Within ML-r2SCAN+rVV10, 2L-BaSb2F12 (remark: this method failed a lab check) is found to have a work of separation of 0.284 J/m².

Ba6Li4Ca5P4N6 [C2/c] was studied in ML-r2SCAN+rVV10, where its formation energy equals -0.96 eV per atom.

The (11-3) surface of IrSnP [P21/c] was studied in ML-r²SCAN, where its work function equals 4.64 eV.

Within ML-r²SCAN, Sc3SiTe2 [Cmcm] is found to have a plasma frequency of 2.72 eV.

Within ML-HSE06 + spin-orbit coupling, the CdSe0.125Te0.875/Hg0.375Cd0.625S0.25Te0.75 interface on Zn0.375Cd0.625Te(001) (remark: this method failed a lab check) is found to have an electron barrier from the first layer into the second of -0.55 eV.

glassy Ge6Te18Se76 (at.%) was studied in ML-r2SCAN+rVV10 (remark: a learned potential made the glass), where its formation energy equals 0.05 eV/atom.

An isolated Ba impurity in β-tungsten was studied in ML-r²SCAN, where its heat of solution from its element equals 7.35 eV.

Co3MnSe4 [I-42m] was studied in ML-G0W0 with spin-orbit coupling, where its predicted band gap equals 1.20 eV.

Within ML-r²SCAN, a V_O× center in Cd3RuO6 [R-3] (μ_O at the O-rich limit) is found to have a formation energy of 0.90 eV.

Within ML-r2SCAN+rVV10, glassy (MgO)0.55(ZrO2)0.3(SiO2)0.15 (remark: a learned potential made the glass) is found to have a density of 3.86 g/cm³.

Within ML-r²SCAN, ScCu3Hf2 [P6/mmm] is found to have a formation energy of -0.12 eV per atom.

YSiB4 [Cmmm] was studied in ML-r²SCAN, where its bulk modulus equals 178 GPa.

The (061) surface of TaV2Ge [Cmcm] was studied in ML-r²SCAN, where its work function equals 4.27 eV.

Within ML-r2SCAN+rVV10, CaSc2Te4 [P2/m] (remark: without LO-TO splitting) is found to have a highest zone-center phonon frequency of 254 cm⁻¹.

Within ML-r2SCAN+rVV10, monolayer MoTe2 on a Sc(0001) electrode is found to have a unrelaxed work of separation of 1.64 J/m².

RuPd4Au3 [I4/mmm] was studied in ML-r²SCAN, where its shear modulus equals 47.0 GPa.

Within ML-r2SCAN with HSE06 band edges, the PtSn/GaAs(110) metal-semiconductor junction (remark: this method failed a lab check) is found to have an electron barrier of 0.76 eV.

Within ML-r²SCAN, the (101) surface of Ba3RuO6 [P212121] is found to have a work function of 3.43 eV.

The (100) surface plane of Ba2CuGa3Al4 [P-4m2] was studied in an ML model of the study of adsorption in HSE06 (starting from r2SCAN's structures), where its adsorption energy of OH by HSE06 equals -1.61 eV.

Within ML-r2SCAN with HSE06's shift, glassy (SiO2)0.742(B2O3)0.176(La2O3)0.082 (remark: a learned potential made the glass; this method failed a lab check) is found to have a predicted Tauc gap of 6.69 eV.

glassy (Al2O3)0.198(ZrO2)0.371(HfO2)0.275(SrO)0.156 was studied in ML-r2SCAN+rVV10 (remark: a learned potential made the glass), where its formation energy equals -3.52 eV/atom.

Within ML-r²SCAN, Y3CuSnO7 [P6_3] is found to have an electronic permittivity of 4.42.

YMo2AsO9 [C2/c] was studied in an ML model of an optimally tuned hybrid with spin-orbit coupling, where its predicted band gap equals 5.40 eV.

Tl4AtI3 [Cmmm] was studied in ML-r2SCAN+rVV10, where its mean electron effective mass equals 0.272 electron masses.